{"compound": "triclinic C4H7N7O4", "space_group": "No. 2", "method": "ML-r2SCAN and r2SCAN+rVV10", "static k value": 4.68}
{"compound": "orthorhombic AlZn3SbTe3", "space_group": "No. 31", "method": "ML-HSEsol", "static k value": 10.2}
{"compound": "rhombohedral PrLi3Te3", "space_group": "No. 148", "method": "ML-DFT (r2SCAN)", "static k value": 11.9}
{"compound": "triclinic Cd2Ge2AsN3", "space_group": "No. 2", "method": "ML-DFT (r2SCAN)", "static k value": 13.4}
{"compound": "orthorhombic ZrTc2O6", "space_group": "No. 29", "method": "ML-DFT (r2SCAN)", "static k value": 25.2}
{"compound": "monoclinic Be7HgTe8", "space_group": "No. 5", "method": "ML-DFT (r2SCAN)", "static k value": 9.7}
{"compound": "Ca2ScAlS5", "space_group": "Cmc21", "method": "ML-r2SCAN and r2SCAN+rVV10", "static k value": 14.7}
{"compound": "trigonal HfSr3Si2O9", "space_group": "No. 164", "method": "ML-DFT (r2SCAN)", "static k value": 24.3}
{"compound": "tetragonal CdSiP2", "space_group": "No. 122", "method": "ML-HSEsol", "static k value": 11.3}
{"compound": "rhombohedral MgSiF6", "space_group": "No. 148", "method": "ML-DFT (r2SCAN)", "static k value": 4.42}
{"compound": "orthorhombic Ta2ZnO6", "space_group": "No. 47", "method": "ML-r2SCAN and HSE06", "static k value": 84}
{"compound": "rhombohedral MnZrB2O6", "space_group": "No. 148", "method": "ML-r2SCAN+U and HSE06", "static k value": 13.3}
{"compound": "Mg14CdZnS16", "space_group": "Pmmm", "method": "ML-DFT (r2SCAN)", "static k value": 16.8}
{"compound": "monoclinic In2KCsSb8", "space_group": "No. 3", "method": "ML-r2SCAN+rVV10 and HSE06", "static k value": 12.9}
{"compound": "tetragonal W3La2O12", "space_group": "No. 91", "method": "ML-r2SCAN, with HSE06's ε∞", "static k value": 7.6}
{"compound": "tetragonal CaPb4SeS4", "space_group": "No. 87", "method": "ML-DFT (r2SCAN)", "static k value": 101}
{"compound": "Ca5In2NiMo6Se13", "space_group": "P21/c", "method": "ML-DFT (r2SCAN)", "static k value": 24.7}
{"compound": "monoclinic WHoO4Cl", "space_group": "No. 12", "method": "ML-DFT (r2SCAN)", "static k value": 8.4}
{"compound": "triclinic C10H11NO4", "space_group": "No. 2", "method": "ML-r2SCAN and r2SCAN+rVV10", "static k value": 4.16}
{"compound": "YNbO4", "space_group": "C2/c", "method": "ML-hybrid DFT (HSE06)", "static k value": 19.7}
{"compound": "cubic Ho2O6Te", "space_group": "No. 227", "method": "ML-DFT (r2SCAN)", "static k value": 14.7}
{"compound": "monoclinic CaBa5O6", "space_group": "No. 12", "method": "ML-DFT (r2SCAN)", "static k value": 52.1}
{"compound": "monoclinic Sr2AgB2O6", "space_group": "No. 12", "method": "ML-r2SCAN and HSE06", "static k value": 10.8}
{"compound": "Sr3Zr2O7", "space_group": "I4/mmm", "method": "ML-r2SCANh", "static k value": 57.0}